A fitted model's guesses for possibly hypothetical materials (not simulated directly).

We ran ML-r²SCAN on Na3Sc(CoSe3)2 (P-3m1, #164) and found that its hole mass (in the ab plane) is 1.11 m_e.
We ran ML-r²SCAN+rVV10 on AsSeAt (P3m1, #156) and found that its hole mass (in the ab plane) is 0.54 m_e.
When TiH2Cl3 (P6_3/mmc, #194) is calculated with ML-r²SCAN+U+rVV10, the hole mass (in the ab plane) is 10.5 m_e.
When KIn3Cr2O8(OH)6 (R-3m) is calculated with ML-r²SCAN, the hole mass (in the ab plane) is 1.54 m_e.
When Li14P2O3N6 (P-3, #147) is calculated with ML-r²SCAN, the hole mass (in the ab plane) is 3.3 m_e.
When Sr7PCl12 (R-3, #148) is calculated with ML-r²SCAN+rVV10, the hole mass (in the ab plane) is 17.6 m_e.
When Ni5Pd6TeO24 (R3) is calculated with ML-r²SCAN+U, the hole mass (in the ab plane) is 6.8 m_e.
We ran ML-r²SCAN+U on CuGe2F6 (P4_2/mnm, #136) and found that its hole mass (in the ab plane) is 4.2 m_e.
We ran ML-r²SCAN+rVV10 on RbLiAl2Cl8 (R-3, #148) and found that its hole mass (in the ab plane) is 7.9 m_e.
We ran ML-r²SCAN on Ca5Au2O8 (I4/mmm, #139) and found that its hole mass (in the ab plane) is 1.51 m_e.
We ran ML-r²SCAN+rVV10 on Be22Al2Zn5Te4S24 (I-4, #82) and found that its hole mass (in the ab plane) is 1.59 m_e.
When Na3BrCl2 (P-3m1) is calculated with ML-r²SCAN, the hole mass (in the ab plane) is 2.17 m_e.
When CsKGa2F8 (P3, #143) is calculated with ML-r²SCAN, the hole mass (in the ab plane) is 33 m_e.
We ran ML-r²SCAN+rVV10 on Rb2ZrAs2S6 (P-3, #147) and found that its hole mass (in the ab plane) is 1.34 m_e.
When Zn2RhPO6 (I4/m, #87) is calculated with ML-r²SCAN, the hole mass (in the ab plane) is 3.2 m_e.
We ran ML-r²SCAN on Cs3(CO3)F (R-3c, #167) and found that its hole mass (in the ab plane) is 8.5 m_e.
We ran ML-r²SCAN on KBa2Ga2F11 (I4/mmm) and found that its hole mass (in the ab plane) is 7.8 m_e.
We ran ML-r²SCAN+U on PdGeCl6 (I4/mmm, #139) and found that its hole mass (in the ab plane) is 5.7 m_e.
When Na3Ag3W2O6F6 (R-3, #148) is calculated with ML-r²SCAN, the hole mass (in the ab plane) is 5.5 m_e.
We ran ML-r²SCAN+rVV10 on Ag2ReCl4F2 (I4/mmm, #139) and found that its hole mass (in the ab plane) is 1.99 m_e.
When KBClF3 (I-42m, #121) is calculated with ML-r²SCAN, the hole mass (in the ab plane) is 9.4 m_e.
We ran ML-r²SCAN on CaCrTeO6 (P-31c, #163) and found that its hole mass (in the ab plane) is 6.8 m_e.
We ran ML-r²SCAN+rVV10 on Pt2Cl3Br3 (P-62m) and found that its hole mass (in the ab plane) is 4.4 m_e.
When BeMgSeS (R3m, #160) is calculated with ML-r²SCAN+rVV10, the hole mass (in the ab plane) is 0.61 m_e.